Estimates for ideal, clean interfaces

Crystal, Method, Remark, W_sep [J m⁻²]
Cs(100) (Im-3m) covered by NbSe2(0001) (P63/mmc), ML-r²SCAN+rVV10, -, 1.22
MgH2(110) (P42/mnm) covered by InP(110) (F-43m), ML-r²SCAN+rVV10, -, 0.55
Fm-3m Co(110) on R-3c Ni3C(10-14), ML-r²SCAN+rVV10, -, 4.04
MoS2(0001) (P63/mmc) covered by TlBr(110) (Pm-3m), ML-r²SCAN+rVV10, -, 0.33
ZnTe(111)A (F-43m) covered by NbSi2(0001) (P6222), ML-r²SCAN+rVV10, this method failed a lab check: work of separation, 1.14
Ba2Bi2O5(100) (P21/c) covered by TlBiS2(01-12) (R-3m), ML-r²SCAN+rVV10, -, 0.75
GaSe(0001) (P-6m2) covered by PbSe(111) (Fm-3m), ML-r²SCAN+rVV10, -, 0.21
MgGeP2(001) (I-42d) covered by BaWO4(001) (I41/a), ML-r²SCAN+rVV10, -, 0.84
MoSi2(101) (I4/mmm) covered by WSi2(101) (I4/mmm), ML-r²SCAN+rVV10, -, 5.45
RuSi(110) (caesium chloride type) covered by Ba(110), ML-r²SCAN+rVV10, "this method has passed no lab check, and failed one on pairs that react", 1.89
Pnma IrGe(011) on Pnma YAlO3(001), ML-r²SCAN+rVV10, this method failed a lab check: work of separation, 1.28
C(110) (Fd-3m) covered by Ag2BaSnSe4(001) (I222), ML-r²SCAN+rVV10, -, 1.26
TlSbTe2(11-20) (R-3m) covered by FePt(100) (P4/mmm), ML-r²SCAN+rVV10, this method failed a lab check: work of separation, 1.8
Pnma CoB(210) on F-43m ZnS(110), ML-r²SCAN+rVV10, this method failed a lab check: work of separation, 1.29
ZrMo2O8(001) (C2/c) covered by MnPt(001) (P4/mmm), ML-r²SCAN+rVV10, this method failed a lab check: work of separation, 2.22
La2Hf2O7(110) (Fd-3m) covered by Zr5Si3(10-10) (P63/mcm), ML-r²SCAN+rVV10, this method failed a lab check: work of separation, 1.36
Bi2In4S9(001) (P21/m) covered by Cu2S(100) (P43212), ML-r²SCAN+rVV10, -, 0.72
ZrO2(110) (Pca21) covered by Na(110) (Im-3m), ML-r²SCAN+rVV10, this method failed a lab check: work of separation, 0.9
Al3Sc(111) on LaGaO3(010) (orthorhombic perovskite structure), ML-r²SCAN+rVV10, this method failed a lab check: a work of adhesion's change between two substrates, 2.62
Ca4P2O(001) (I4/mmm) covered by BaNbO3(100) (Pm-3m), ML-r²SCAN+rVV10, this method failed a lab check: work of separation, 1.19
Pnma YCuS2(100) on I4/mmm Ca4P2O(110), ML-r²SCAN+rVV10, -, 0.48
Mo2N(100) (I41/amd) covered by Sr(10-11) (P63/mmc), ML-r²SCAN+rVV10, -, 1.75
BaCl2(001) (Pnma) covered by Au(110) (Fm-3m), ML-r²SCAN+rVV10, this method failed a lab check: work of separation, 0.56
OsP2(010) (Pnnm) covered by MoN(10-11) (P63mc), ML-r²SCAN+rVV10, this method failed a lab check: work of separation, 2.86